{"compound": "Lu2Si2O7 (lutetium pyrosilicate)", "space_group": "C2/m", "system": "vanadium atom occupying a Lu lattice site", "method": "ML-DFT-HSE06", "remark": "further charges may be stable", "acceptor ionization energy (0/-) [eV]": 4.4}
{"compound": "Cs2 O9 Zr4", "space_group": "R-3m", "system": "Cs vacancy", "method": "ML-r²SCAN with HSE06 band edges", "remark": "further charges may be stable", "acceptor ionization energy (0/-) [eV]": 1.1}
{"compound": "Se (selenium)", "space_group": "P3_121", "system": "interstitial H atom", "method": "ML-DFT-HSE06", "remark": "further charges may be stable", "acceptor ionization energy (0/-) [eV]": 0.9}
{"compound": "KTcO4 (potassium pertechnetate)", "space_group": "I4_1/a", "system": "Ti atom occupying a Tc lattice site", "method": "ML-DD-RSH-CAM", "remark": "further charges may be stable", "acceptor ionization energy (0/-) [eV]": 4.7}
{"compound": "ZnGeN2", "space_group": "I-42d", "system": "Fe on Ge's site", "method": "ML-r²SCAN with HSE06 band edges", "remark": "further charges may be stable", "acceptor ionization energy (0/-) [eV]": 1.6}
{"compound": "Cu2 O4 Sn2", "space_group": "P2_1/c", "system": "Sn vacancy", "method": "ML-DFT-HSE06", "remark": "further charges may be stable", "acceptor ionization energy (0/-) [eV]": 0.3}
{"compound": "Ag2 Ge1 Mn1 S4", "space_group": "Pna2_1", "system": "interstitial H atom", "method": "ML-DFT-HSE06", "remark": "further charges may be stable", "acceptor ionization energy (0/-) [eV]": 1.6}
{"compound": "La1 O6 Sc2 Y1", "space_group": "P4_2mc", "system": "F atom occupying an O lattice site", "method": "ML-DD-RSH-CAM", "remark": "further charges may be stable", "acceptor ionization energy (0/-) [eV]": 6.3}
{"compound": "MgSiO3 (magnesium metasilicate)", "space_group": "R-3", "system": "Al atom occupying a Mg lattice site", "method": "ML-r²SCAN with HSE06 band edges", "remark": "further charges may be stable", "acceptor ionization energy (0/-) [eV]": 7.6}
{"compound": "Mg3Bi2 (magnesium bismuthide)", "space_group": "P4_2/nmc", "system": "Sn atom occupying a Bi lattice site", "method": "ML-DD-RSH-CAM", "remark": "further charges may be stable", "acceptor ionization energy (0/-) [eV]": 0.0}
{"compound": "Bi7 O18 Ta3", "space_group": "P1", "system": "Cr atom occupying a Ta lattice site", "method": "ML-r²SCAN with HSE06 band edges", "remark": "further charges may be stable", "acceptor ionization energy (0/-) [eV]": 1.3}
{"compound": "Ag3 Nb1 S4", "space_group": "P-43m", "system": "interstitial H atom", "method": "ML-DFT-HSE06", "remark": "further charges may be stable", "acceptor ionization energy (0/-) [eV]": 1.8}
{"compound": "CaF2 (calcium fluoride)", "space_group": "I4/mmm", "system": "O atom occupying a F lattice site", "method": "ML-DFT-HSE06", "remark": "further charges may be stable", "acceptor ionization energy (0/-) [eV]": 4.2}
{"compound": "Ba12 Bi3 Ge9 In1 Se4 Sn3", "space_group": "Fdd2", "system": "Se-on-Ge antisite defect", "method": "ML-r²SCAN+rVV10 with HSE06 band edges", "remark": "further charges may be stable", "acceptor ionization energy (0/-) [eV]": 0.8}
{"compound": "ScTaO4 (scandium tantalate)", "space_group": "P2/c", "system": "interstitial Sc", "method": "ML-r²SCAN with HSE06 band edges", "remark": "further charges may be stable", "acceptor ionization energy (0/-) [eV]": 5.1}
{"compound": "C6H6NNaO3S", "space_group": "P2_1/c", "system": "F atom occupying an O lattice site", "method": "ML-r²SCAN+rVV10 with HSE06 band edges", "remark": "further charges may be stable", "acceptor ionization energy (0/-) [eV]": 2.6}
{"compound": "YF3 (yttrium fluoride)", "space_group": "P6_3/m", "system": "Ti atom occupying an Y lattice site", "method": "ML-r²SCAN with HSE06 band edges", "remark": "further charges may be stable", "acceptor ionization energy (0/-) [eV]": 7.5}
{"compound": "P1 Ru1 S1", "space_group": "P2_1/c", "system": "Br atom occupying a S lattice site", "method": "ML-DD-RSH-CAM", "remark": "further charges may be stable", "acceptor ionization energy (0/-) [eV]": 0.9}
{"compound": "LaVO4 (lanthanum vanadate)", "space_group": "P2_1/c", "system": "interstitial H atom", "method": "ML-r²SCAN with HSE06 band edges", "remark": "further charges may be stable", "acceptor ionization energy (0/-) [eV]": 4.6}
{"compound": "Ag2 S1 Se2 Sn1", "space_group": "Cmc2_1", "system": "Ti atom occupying an Ag lattice site", "method": "ML-r²SCAN+rVV10 with HSE06 band edges", "remark": "further charges may be stable", "acceptor ionization energy (0/-) [eV]": 0.9}
{"compound": "Al10 B12 O41 Sr8", "space_group": "P-1", "system": "N atom occupying an O lattice site", "method": "ML-r²SCAN with HSE06 band edges", "remark": "further charges may be stable", "acceptor ionization energy (0/-) [eV]": 2.9}
{"compound": "Rb1 S1", "space_group": "R3m", "system": "S vacancy", "method": "ML-r²SCAN+rVV10 with HSE06 band edges", "remark": "further charges may be stable", "acceptor ionization energy (0/-) [eV]": 2.6}
{"compound": "CsNaMg2Bi2", "space_group": "P4mm", "system": "Sn on Bi's site", "method": "ML-r²SCAN with HSE06 band edges", "remark": "further charges may be stable", "acceptor ionization energy (0/-) [eV]": 0.2}
{"compound": "K2AsHF6", "space_group": "P1", "system": "S on F's site", "method": "ML-r²SCAN with HSE06 band edges", "remark": "further charges may be stable", "acceptor ionization energy (0/-) [eV]": 2.8}